Machine-learning estimates, not calculations

Within estimated r2SCAN+rVV10, F-43m ZnSe(110) on P-3m1 CaZn2P2(0001) is found to have an interface separation energy of 0.39 J m⁻².
rhombohedral NaInSe₂(101̄4) covered by tetragonal NbRu(111) was studied in estimated r2SCAN+rVV10 (remark: this method failed a lab check: work of separation), where its interface separation energy equals 2.14 J m⁻².